Pd<sub>2</sub>CuAl (I4/mmm) | ML-DFT (r2SCAN) | vibrational Helmholtz free energy at 200 K: 12.5 meV atom⁻¹
MnZn<sub>7</sub>F<sub>16</sub> (Ima2) | ML-r2SCAN+U | vibrational Helmholtz free energy at 200 K: 32.3 meV atom⁻¹
MnCu<sub>4</sub>Si<sub>2</sub>GeS<sub>8</sub> (Pmmn) | ML-DFT (r2SCAN) | vibrational Helmholtz free energy at 200 K: 24.6 meV atom⁻¹
HgIn<sub>4</sub>P<sub>4</sub>Se (P2<sub>1</sub>/m) | ML-DFT (r2SCAN) | vibrational Helmholtz free energy at 200 K: 4.5 meV atom⁻¹
SrCa<sub>3</sub>Te<sub>2</sub>Se<sub>2</sub> (P6<sub>3</sub>/mmc) | ML-r2SCAN+rVV10 | vibrational Helmholtz free energy at 200 K: -4.5 meV atom⁻¹
Ni<sub>3</sub>Se<sub>4</sub>O<sub>10</sub>Br<sub>2</sub> (C2/m) | ML-r2SCAN+U | vibrational Helmholtz free energy at 200 K: 44.6 meV atom⁻¹
Li<sub>3</sub>In<sub>7</sub>FeF<sub>27</sub> (R3m) | ML-DFT (r2SCAN) | vibrational Helmholtz free energy at 200 K: 36.7 meV atom⁻¹
Ta<sub>4</sub>Ni<sub>2</sub>N (P6<sub>3</sub>mc) | ML-DFT (r2SCAN) | vibrational Helmholtz free energy at 200 K: 21.2 meV atom⁻¹
ZnMnTeO<sub>6</sub> (P4<sub>2</sub>nm) | ML-r2SCAN+U | vibrational Helmholtz free energy at 200 K: 67.3 meV atom⁻¹
Na(Ge<sub>2</sub>H<sub>5</sub>O<sub>2</sub>N)(NO<sub>3</sub>) (Cc) | ML-DFT (r2SCAN) | vibrational Helmholtz free energy at 200 K: 154.6 meV atom⁻¹
La<sub>3</sub>Al<sub>2</sub> (P4<sub>2</sub>/mnm) | ML-DFT (r2SCAN) | vibrational Helmholtz free energy at 200 K: -11.1 meV atom⁻¹
Th<sub>3</sub>As<sub>4</sub> (Pbcn) | ML-r2SCAN+rVV10 | vibrational Helmholtz free energy at 200 K: -6.3 meV atom⁻¹
RbEu(SO<sub>4</sub>)<sub>2</sub> (C2/c) | ML-DFT (r2SCAN) | vibrational Helmholtz free energy at 200 K: 71.4 meV atom⁻¹
K<sub>6</sub>Li<sub>4</sub>Se<sub>5</sub>S<sub>20</sub> (P2<sub>1</sub>/c) | ML-r2SCAN+rVV10 | vibrational Helmholtz free energy at 200 K: 12.4 meV atom⁻¹
YMoN3 (Ama2) | ML-DFT (r2SCAN) | vibrational Helmholtz free energy at 200 K: 61.3 meV atom⁻¹
C<sub>10</sub>H<sub>12</sub>O<sub>14</sub>La<sub>2</sub> (P-1) | ML-r2SCAN+rVV10 | vibrational Helmholtz free energy at 200 K: 170.1 meV atom⁻¹